Machine-learning estimates, not calculations

ML-estimated r²SCAN+rVV10 predicts that a film of tetragonal MnO2(101) on hexagonal CdSe(10-10) has an ideal work of separation (W_sep) of 0.8 J m⁻².
ML-estimated r²SCAN+rVV10 gives P-62m Pd2Ge(10-10) on Pm-3m HfRu(110) an ideal work of separation (W_sep) of 3.9 J m⁻².
ML-estimated r²SCAN+rVV10 gives a film of orthorhombic IrGe(001) on tetragonal InBi(001) an ideal work of separation (W_sep) of 1.4 J m⁻².
ML-estimated r²SCAN+rVV10 gives a film of cubic SrTl(110) on orthorhombic perovskite YScO3(001) (remark: this method failed a lab check: work of separation) an ideal work of separation (W_sep) of 1.4 J m⁻².
ML-estimated r²SCAN+rVV10 predicts that Fm-3m RaF2(111) on F-43m SiGe(110) has an ideal work of separation (W_sep) of 1.1 J m⁻².
ML-estimated r²SCAN+rVV10 gives a film of L12 Ni3Si(110) on rhombohedral Ni3Se2(10-11) an ideal work of separation (W_sep) of 2.5 J m⁻².
ML-estimated r²SCAN+rVV10 predicts that a film of tetragonal TiH2(101) on B2 YbIn(100) has an ideal work of separation (W_sep) of 1.8 J m⁻².
ML-estimated r²SCAN+rVV10 predicts that the K(110)/scheelite-type CaWO4(112) interface (remark: this method failed a lab check: a work of adhesion's change between two substrates) has a separation work of 0.6 J m⁻².
ML-estimated r²SCAN+rVV10 gives F-43m GaAs(100) on P4/nmm BaZrN2(001) an ideal work of separation (W_sep) of 1.4 J m⁻².
ML-estimated r²SCAN+rVV10 gives a film of cubic Laves phase ZrW2(110) on hexagonal TaSi2(10-10) an ideal work of separation (W_sep) of 5.3 J m⁻².
ML-estimated r²SCAN+rVV10 predicts that a film of hexagonal WN(10-12) on cubic YPd3(111) has an ideal work of separation (W_sep) of 3.5 J m⁻².
ML-estimated r²SCAN+rVV10 predicts that a film of B3 BeTe(100) on tetragonal AgIn5Se8(001) has an ideal work of separation (W_sep) of 1 J m⁻².
ML-estimated r²SCAN+rVV10 predicts that Immm Sr2PdO3(001) on P-3m1 BaMg2As2(10-11) has an ideal work of separation (W_sep) of 0.8 J m⁻².
ML-estimated r²SCAN+rVV10 predicts that a film of face-centered cubic Au(110) on tetragonal AlGaAs2(001) [zincblende (100)] (remark: this method failed a lab check: work of separation) has an ideal work of separation (W_sep) of 1.5 J m⁻².
ML-estimated r²SCAN+rVV10 predicts that a film of tetragonal Ta5Ge3(101) on hexagonal Pt2Ge(11-21) has an ideal work of separation (W_sep) of 3.6 J m⁻².
ML-estimated r²SCAN+rVV10 predicts that a film of bct In(101) on orthorhombic YGe3(001) has an ideal work of separation (W_sep) of 1.2 J m⁻².